Output of a DFT surrogate for real and hypothetical materials

When the GaSb0.5As0.5/InAs heterojunction grown on GaSb(001) is calculated with ML-HSE06 + SOC (remark: this method failed a lab check), the hole barrier from the first layer into the second is 0.5 eV.
We ran ML-r2SCAN on the (10-12) surface of InLi4Si in P-3m1 and found that its surface energy is 0.6 J/m².
We ran ML-r2SCAN on an amorphous SiO2–HfO2 dielectric stack incorporating a layer of Al–U–O with cation fractions of 75% Al and 25% U (remark: a learned potential made the glass; this method failed a lab check; the HfO2 is largely crystalline) and found that its threshold shift is 0.09 V.
We ran ML-r2SCAN on Nb2O4(CO3) in P-1 and found that its electronic permittivity is 4.5.
When Cr on C's site in Sc2Si2B8C2O15 in P-1 (in the growth that favours it most) is calculated with ML-r²SCAN with HSE06 band edges (remark: further charges may be stable), the formation energy with Fermi level in mid gap is 3.6 eV.
We ran ML-r²SCAN+rVV10 with HSE06 band edges on a magnesium-for-aluminum substitution (Mg_Al) in AlICl6 in P2_1 (remark: further charges may be stable) and found that its transition level above valence band (0/-1) is 1.6 eV.
When AgZnPO4 in P21 is calculated with ML-r2SCAN, the mean linear thermal expansion at 300 K is 8 ppm/K.
When Ta2Sc2Ca3NiO12 in R-3 is calculated with ML-r2SCAN, the static dielectric constant is 27.
We ran ML-r²SCAN+rVV10 on Mn2P2Br5 (2L) (remark: this method failed a lab check) and found that its work of separation is 0.21 J/m².
When 1L α-In2Se3 (octahedral In down) in contact with Zr (0001) is calculated with ML-r²SCAN+rVV10 with HSE06 band edges (remark: this method failed a lab check), the electron barrier is 0.4 eV.
When a neutral As vacancy in KTh2As3 in I4/mmm (As-rich) is calculated with ML-r2SCAN, the formation energy is 3.3 eV.
When the LaPd5/InGaAs2 (110) interface is calculated with ML-r2SCAN, the interface energy is -0.2 J/m².
We ran ML-RPBE on the (100) surface of Pd2Y5Se2 in Cmce and found that its adsorption energy of OH by RPBE is -2.1 eV.
We ran an ML model of a dielectric-dependent hybrid + SOC on the KNbO3/Ba0.5Sr0.5Hf0.25Ti0.75O3 heterojunction grown on SrZr0.5Sn0.5O3(001) (remark: this method failed a lab check) and found that its hole barrier from the first layer into the second is 0.1 eV.
When glassy Ge23Si15Ga10S52 is calculated with an ML model of a learned potential, the density is 2.8 g/cm³.
When the (10-14) surface of Ir3Hg4NiO12 in R-3m is calculated with ML-r2SCAN, the surface energy is 1.1 J/m².
When glassy Si13Ga5Se82 is calculated with ML-r²SCAN+D3 (remark: a learned potential made the glass), the formation energy is -0.2 eV/atom.
When FeRu2OsRh2Pt3 in C2221 is calculated with ML-r2SCAN, the shear modulus is 143 GPa.
We ran ML-r2SCAN on amorphous Ge36Sb13In6Se45 (remark: a learned potential made the glass) and found that its static dielectric constant is 25.
When 1L Sb2Te3 in contact with Ru (10-11) is calculated with ML-r²SCAN+rVV10, the unrelaxed work of separation is 3.0 J/m².
When the Y0.6Nb0.4O1.16N0.5/1L WS2 heterojunction is calculated with ML-r²SCAN with hybrid band edges (remark: a learned potential made the glass; this method failed a lab check), the electron barrier is 1.7 eV.
We ran ML-r2SCAN on crystalline Zr3ScN4/ZrO2 (remark: a learned potential made the glass; this method failed a lab check) and found that its effective work function is 3.4 eV.
We ran ML-HSE06 with spin-orbit coupling on Ba7Si7Ge5Te6Au14Se28 in Pmma and found that its predicted band gap is 1.2 eV.
When Bi2ZnCa2 in Ibam is calculated with ML-r²SCAN+rVV10, the bulk modulus is 40 GPa.